Predictions of a model fitted to DFT for known or invented materials (not first-principles results):

Crystal; Symmetry; Case; Functional; Remark; Result
glassy SiO2–Ta2O5–MgO–B2O3 (71.6 mol% SiO2, 11.4 mol% Ta2O5, 14.8 mol% MgO, 2.3 mol% B2O3); -; -; ML-r2SCAN with HSE06's shift; "a learned potential made the glass; this method failed a lab check"; predicted Tauc-plot optical bandgap 5.28 eV
Co2FeAl(110)/CoSi2(111); -; -; ML-r2SCAN+rVV10; this method failed a lab check; work of interfacial separation 3.90 J m⁻²
Cs2HgSn3S8; P212121; -; ML-DFT-r2SCAN; -; r2SCAN high-frequency relative permittivity 4.68
La3SnN (lanthanum tin nitride); P63/mmc, #194; N vacancy (V_N) diffusion, path: the easiest; ML-r2SCAN on a learned potential's paths; -; Em 1.97 eV